Surrogate-model predictions

Within surrogate HSE06, a nearest-neighbor pair of magnesium on the hafnium site and arsenic substituting for hafnium in monoclinic HfO2 [P21/c] (remark: shallow levels aren't counted) is found to have a ε(+1/-1) above the valence band maximum of 1.28 eV.